| Crystal | Space group | Case | Method | Remark | Result |
|---|---|---|---|---|---|
| Cs2AgCl3 | I222 | at 300 K | ML-r²SCAN+rVV10 | - | κ_lat without phonon-isotope scattering 0.4 W/(m K) |
| BaMg14NiO16 | P4/mmm, No. 123 | - | ML-r²SCAN+U | without LO-TO splitting | highest-frequency Γ mode without LO–TO splitting 688 cm⁻¹ |
| MoSe2 monolayer on a 1T-TaS2 electrode | - | - | ML-r²SCAN+rVV10 with HSE06 band edges | this method failed a lab check | electron barrier height 1.3 eV |
| LaCuSTe | P4/nmm, No. 129 | neutral vacant La site, La-rich | ML-DFT-r2SCAN | - | E_form 6.4 eV |
| Cu2In2TeS3 | C2 | Cu vacancy | ML-DFT-HSE06 | further charges may be stable | acceptor level (0/-) above E_v 0.0 eV |
| CeCo4Ga | Cmmm | - | ML-DFT-r2SCAN | - | ħω_p 3.0 eV |
| BaAu4Al | C2/m, No. 12 | - | ML-DFT-PBEsol | - | estimated band gap 0.0 eV |
| Zn0.9375Mg0.0625S0.125Se0.875/In0.625Al0.375As0.375P0.625 interface on In0.75Al0.25P(001) | - | - | ML-HSE06+SOC | this method failed a lab check | band offset VBM(first layer) − VBM(second layer) -0.5 eV |
| Na7MgZn8Sn7As11 | P212121, No. 19 | - | ML-r²SCAN and r²SCAN+rVV10 | - | ion-clamped dielectric constant 14 |
| MgInCrSe4 | R-3m, No. 166 | at 300 K | ML-DFT-r2SCAN | - | κ_lat without phonon-isotope scattering 6 W/(m K) |
| Fe2Hf7O16 | R-3, No. 148 | diffusion of interstitial Fe, ion charge: 2, path: the easiest | ML-r²SCAN on a learned potential's paths | - | activation energy for migration 1.7 eV |
| TbS3 | Aea2, No. 41 | - | ML-PBE0 | without LO-TO splitting | highest-frequency Γ mode without LO–TO splitting 537 cm⁻¹ |